YSr(O2)2(100) in C2/m by an ML model of the study of adsorption in HSE06+D4 (starting from r2SCAN's structures) => ΔE_ads of F (HSE06-D4) 0.64 eV
BiAlSeO6(0001) in P-31c by ML-RPBE => DFT-RPBE CO adsorption energy -0.28 eV
Zr2GaC MAX phase(10-10) by ML-RPBE => DFT-RPBE OH adsorption energy -1.70 eV
BaMgMoO5 (barium magnesium molybdenum oxide) in P-1, (010) facet by an ML model of the study of adsorption in HSE06+D4 (starting from r2SCAN's structures) => ΔE_ads of F (HSE06-D4) 1.18 eV
Rh6In5Al intermetallic in Cmmm, (010) facet by an ML model of the study of adsorption in HSE06 (starting from r2SCAN's structures) => DFT-HSE06 adsorption energy of atomic hydrogen -0.44 eV
AuGaS2 (gold gallium sulfide) in I-42d, (110) facet by an ML model of the study of adsorption in HSE06 (starting from r2SCAN+rVV10's structures) => ΔE_ads(CO) at the HSE06 level -0.29 eV
Pd5Al2Mo intermetallic in Pbam, (201) facet by an ML model of the study of adsorption in HSE06 (starting from r2SCAN's structures) => ΔE_ads(CO) at the HSE06 level -1.83 eV
Mn2FeZn intermetallic in P4/mmm, (001) facet by an ML model of the study of adsorption in HSE06+D4 (starting from r2SCAN's structures) => ΔE_ads(OH) at the HSE06-D4 level -1.13 eV
CeLaSb in I4/mmm, (001) surface by ML-r²SCAN => r2SCAN-calculated oxygen adsorption energy ΔE_O -2.21 eV
stannite-type Cu2CdSnTe4(112) by ML-r²SCAN => r2SCAN-calculated nitrogen adsorption energy ΔE_N 1.87 eV
Rh6NAl(112) in P4/mmm by ML-RPBE => ΔE_H (RPBE) -0.51 eV
Hf10In2B3N5 in P4/nmm, (001) surface by ML-RPBE => ΔE_H (RPBE) 0.07 eV
CrPd6In intermetallic in P4/mmm, (102) facet by ML-RPBE => ΔE_H (RPBE) -0.41 eV
ErFeIr intermetallic in Imma, (101) facet by an ML model of the study of adsorption in HSE06+D4 (starting from r2SCAN's structures) => ΔE_ads of O (HSE06-D4) -1.86 eV
Ti7WP16 in P222, (311) surface by ML-RPBE => ΔE_H (RPBE) -0.22 eV
MoB3 (molybdenum boride) in R-3m, (10-11) facet by ML-r²SCAN => r2SCAN-calculated hydrogen adsorption energy ΔE_H -1.23 eV